Estimated by a model fitted to DFT

| formula | case | theory | migration energy [eV] |
|---|---|---|---|
| 3C-SiC | N_C-V_C pair with charge -1 | surrogate r2SCAN | 3.9 |